compound; functional; remark; electron barrier [eV]
4H-SiC with an a-Zn0.9Ta0.1O1.15 overlayer; ML-r²SCAN with hybrid band edges; "a learned potential made the glass; this method failed a lab check"; -1.5
GaAs with an a-B0.9Al0.1O1.5 overlayer; ML-r²SCAN with hybrid band edges; "a learned potential made the glass; this method failed a lab check"; 4.2
GaN with an a-Y0.7Ga0.3O1.5 overlayer; ML-r²SCAN with hybrid band edges; "a learned potential made the glass; this method failed a lab check"; 1.2
AlGaAs2 with an a-Ta0.6Sc0.4O2.1 overlayer; ML-r²SCAN with hybrid band edges; "a learned potential made the glass; this method failed a lab check"; 0.7
Ga2AsSb with an a-ZrO1.45N0.36 overlayer; ML-r²SCAN with hybrid band edges; "a learned potential made the glass; this method failed a lab check"; 1.5
amorphous Y0.6Ti0.4O1.7 on InGaP2; ML-r²SCAN with hybrid band edges; "a learned potential made the glass; this method failed a lab check"; 1.4
SiGe3 with an a-Y0.8Ta0.2O1.7 overlayer; ML-r²SCAN with hybrid band edges; "a learned potential made the glass; this method failed a lab check"; 2.2
GaN with an a-Sc0.6Sr0.4O0.79N0.34 overlayer; ML-r²SCAN with hybrid band edges; "a learned potential made the glass; this method failed a lab check"; 1.1
GaN with an a-Be0.7Ti0.3O1.3 overlayer; ML-r²SCAN with hybrid band edges; "a learned potential made the glass; this method failed a lab check"; 1.3
single-layer MoS2 with an a-Si0.8Ge0.2O2 overlayer; ML-r²SCAN with hybrid band edges; "a learned potential made the glass; this method failed a lab check"; 2.6
SiGe with an a-GeO2 overlayer; ML-r²SCAN with hybrid band edges; "a learned potential made the glass; this method failed a lab check"; 0.9
GaN with an a-Al0.5As0.5O1.45N0.36 overlayer; ML-r²SCAN with hybrid band edges; "a learned potential made the glass; this method failed a lab check"; 1.9